Calculated results with some random noise added

{"compound": "monoclinic HfO2", "system": "Mg_{Hf}–Ba_{Hf}", "method": "approximate HSE06", "remark": "the host may rearrange around Ba_Hf–Mg_Hf(0); the host may rearrange around Ba_Hf–Mg_Hf(-2)", "(0/-2) transition level above the valence band [eV]": 1.5}
{"compound": "wurtzite GaN", "space_group": "P63mc", "system": "Li on Ga's site next to Mn on Ga's site", "method": "approximate HSE06", "E_bind (Li_{Ga}′′ + Mn_{Ga}′ -> (Li_{Ga}–Mn_{Ga})′′′, positive if bound) [eV]": -0.44}
{"compound": "theta-Al2O3", "system": "V_{O}–Ga_{Al}", "method": "approximate HSE06", "(-1/-2) double acceptor level above the valence band [eV]": 6.74}
{"compound": "4H-SiC", "space_group": "P6_3mc", "system": "O_{i}–V_{Si}", "method": "approximate HSE06", "remark": "v_Si–O_i(0) can rearrange into a lower defect; v_Si–O_i can rearrange into a lower defect; v_Si can rearrange into a lower defect", "E_bind (V_{Si}^× + O_{i}^× -> (V_{Si}–O_{i})^×, positive if bound) [eV]": 3.73}
{"compound": "monoclinic ZrO2", "system": "migration of the In_{Zr}–V_{Zr} pair, q = -5", "method": "approximate r2SCAN", "remark": "The guest and the vacancy have formal charges of one sign, so they may repel, and be kept together only by the definition", "[0 0 1] migration barrier [eV]": 2.3}